Values estimated by a neural network.

With ML-r2SCAN+rVV10, we obtain for Y5CoBi2 (space group Pnma) an estimated band gap of 0.00 eV.

With ML-r2SCAN+rVV10, we obtain for a pair of Cl_N and N_Cl antisite defects in TaAsNCl7 (space group P21/c) (charge: 0) an energy to exchange two nearby atoms of 2.97 eV.

Calculations on In0.9375Al0.0625As0.5P0.5/In0.9375Ga0.0625As0.5P0.5 (substrate: InP(001)) with ML-HSE06 + SOC (remark: this method failed a lab check) yield an electron barrier from the first layer into the second of -0.09 eV.

Calculations on migration of the oxygen vacancy in SrTiO3 (space group R3m) (ion charge: -2, path: the easiest) with ML-HSE06 on a learned potential's paths yield a migration barrier of 0.44 eV.

Calculations on an amorphous SiO2/HfO2 gate stack with 10.9×10¹⁴ cations/cm² in its 50% Al–50% In oxide dipole layer with ML-r2SCAN (remark: a learned potential made the glass; this method failed a lab check; the HfO2 is largely crystalline) yield a threshold shift of -0.015 V.

Calculations on F-43m CuBr(110) on P63mc CdSe(10-10) with ML-r2SCAN+rVV10 with HSE06 band edges yield a valence offset (film less substrate) of 0.50 eV.

Calculations on Sr3CrO5 (space group P4/ncc) with ML-HSE06 yield an estimated band gap of 3.50 eV.

With ML-HSE06 + SOC, we obtain for In0.3125Ga0.6875Sb/In0.875Ga0.125As (substrate: GaSb(110)) (remark: this method failed a lab check) a hole barrier from the first layer into the second of 0.70 eV.

Calculations on Pt12O23 (20-1) (space group P1) with ML-r2SCAN yield a surface energy of 1.25 J/m2.

With ML-HSE06, we obtain for an oxygen vacancy in Sr6SnO8 (space group Fm-3m) (remark: further charges may be stable) a transition level above valence band (+1/0) of 2.89 eV.

Calculations on a cubic ScS(100)/tetragonal Gd2BiO2(001) junction with ML-r2SCAN+rVV10 (remark: this method failed a lab check) yield a work of separation of 1.59 J/m².

Calculations on 1L-Bi2Se3 contacted by Pd(110) with ML-r2SCAN+rVV10 with HSE06 band edges (remark: this method failed a lab check) yield an electron barrier of -0.43 eV.

Calculations on MgZr6B8C3 (space group P1) with ML-r2SCAN+rVV10 yield an estimated band gap of 0.00 eV.

Calculations on amorphous As27Si28Se35Te10 with ML-r2SCAN+D3 (remark: a learned potential made the glass) yield an estimated gap without tail states of 1.73 eV.

With ML-r2SCAN, we obtain for HfBaRh2Sb2 (space group R3m) an estimated band gap of 0.00 eV.

With ML-r2SCAN+rVV10, we obtain for C12H9ClN4OS (space group P-1) a hole mass of 8.4 m_e.